Mg14UFeNiBi2O22 (Pmmm) was studied in ML-r²SCAN+U, where its electron effective mass equals 2.64 m_e.